Predictions of a model fitted to DFT for materials that may not exist (not first-principles results):

1. Al1 Ge1 Mn1 Ti1 (F-43m, #216), (1 0 0) face: ML-r2SCAN meta-GGA surface energy per unit area 1.32 J m-2
2. CaWO4 (001) deposited on NaF (100): ML-r²SCAN+rVV10 with HSE06 band edges valence-band edge of CaWO4 above that of NaF 1.23 eV
3. Co2 Mg1 Rh1 (Fm-3m, #225), (1 1 1) face: ML-r2SCAN meta-GGA vacuum work function 3.63 eV
4. Ba1 Ca1 O6 Sn2 (P2_1/m, #11), (0 0 1) face, from the bulk band edges: ML-r2SCAN meta-GGA ionization energy 5.78 eV
5. O4 Sc7 Zr1 (R3m, #160), neutral O vacancy (V_O), O-rich: ML-r2SCAN meta-GGA E_f 6.27 eV
6. Ge1 Si7 (P-43m, #215), Ta-for-Ge substitution (Ta_Ge), in the growth that favours it most: ML-r²SCAN with HSE06 band edges (remark: further charges may be stable) formation energy ΔEf with the Fermi level at the center of the bandgap 3.11 eV
7. ML antimonene/MoSi2 (110) interface: ML-r²SCAN+rVV10 with HSE06 band edges (remark: this method failed a lab check) n-type barrier height 0.72 eV
8. MnSb in contact with c-BN (110): ML-r2SCAN meta-GGA interfacial energy σ 4.17 J m-2
9. Al1 Ba1 Ga1 Te4 (P4/nbm, #125): ML-r²SCAN+rVV10 estimated band-gap energy 1.24 eV
10. Mo (110) in contact with CaO (110): ML-r²SCAN+rVV10 with HSE06 band edges n-type barrier height 1.54 eV
11. Bi1 Rh1 Se1 (P2_13, #198), interstitial H atom (H_i): ML-HSE06 hybrid DFT (remark: further charges may be stable) trap level Et − Ev (+/0) 0.67 eV
12. O4 Sn1 Zr1 (Cmmm, #65), Ag-for-Sn substitution (Ag_Sn): an ML model of the study of a defect (r²SCAN, against HSE06's band edges) (remark: further charges may be stable) ΔEf of the defect at midgap under optimal growth conditions for its formation 2.64 eV
13. Ba3NbCoSn4O14 (Aea2): ML-r²SCAN+U hole mass 4.9 mₑ
14. CaAgSb2 (P4/nmm): ML-r2SCAN meta-GGA K0 49.3 GPa
15. Au (001) in contact with Ti-terminated Ti5Si3 (10−11): ML-r²SCAN+rVV10 (remark: this method failed a lab check) W_sep 3.53 J m-2
16. Sn2 Ti10 V3 Zr3 (Pm, #6): ML-r2SCAN meta-GGA K0 105 GPa
17. bilayer Cu2P4Se3Cl2: ML-r²SCAN+rVV10 (remark: this method failed a lab check) work of separation W_sep 0.286 J m-2
18. Cs2TeO (P21/c), (111) surface: ML-r2SCAN meta-GGA ionization energy 2.92 eV
19. ML HfS2/Ru (11-20) interface: ML-r²SCAN+rVV10 with HSE06 band edges (remark: this method failed a lab check) n-type barrier height 0.63 eV
20. T′-phase Eu2CuO4: ML-r2SCAN meta-GGA modulus of elasticity in shear 69 GPa
21. In0.375Al0.625P0.9375Sb0.0625/Si0.96875Ge0.03125 heterojunction on a (001) InP substrate: ML-HSE06 + spin-orbit coupling (remark: this method failed a lab check) valence-band edge of In0.375Al0.625P0.9375Sb0.0625 above that of Si0.96875Ge0.03125 -0.41 eV
22. Al2SbP (I-42d), (001) surface, from the bulk band edges: ML-HSE06 hybrid DFT ionization energy 5.81 eV
23. CdS2O3·2H2O (P2_1/c, #14): ML-r²SCAN+D4 modulus of elasticity in shear 13.4 GPa
24. Ag1 Cu1 F6 In1 (C2, #5): ML-DD-r²SCANH with spin-orbit coupling estimated band-gap energy 5.14 eV
25. La2 O2 Sr1 (I4/mmm, #139), (1 0 3) face: ML-r²SCAN+rVV10 surface energy per unit area 0.60 J m-2
26. Hg0.375Zn0.625S0.9375Se0.0625/Al0.875Ga0.125P0.6875Sb0.3125 heterojunction on a (001) GaAs substrate: ML-HSE06 + spin-orbit coupling (remark: this method failed a lab check) conduction-band edge of Al0.875Ga0.125P0.6875Sb0.3125 above that of Hg0.375Zn0.625S0.9375Se0.0625 0.67 eV
27. Al1 Ba4 Mg1 Sb3 Sr3 (Cmm2, #35): ML-vdW-DF-cx estimated band-gap energy 0.00 eV
28. Ag6 Co3 Ni3 Zn2 (R3m, #160): ML-r2SCAN meta-GGA enthalpy of formation 0.09 eV per atom
29. ML WSSe (S side down)/AuIn2 (111) interface: ML-r²SCAN+rVV10 work of adhesion W_adh for rigid separation 0.42 J m-2
30. rubidium hexafluorouranate(IV) (P-3, #147): ML-r²SCAN+U and HSE06 high-frequency relative permittivity 2.27
31. Al2 O7 Pt2 (C2/m, #12), (0 1 0) face, from the bulk band edges: ML-HSE06 hybrid DFT ionization energy 7.48 eV
32. ML phosphorene/TaN (110) interface: ML-r²SCAN+rVV10 with HSE06 band edges (remark: this method failed a lab check) n-type barrier height 0.57 eV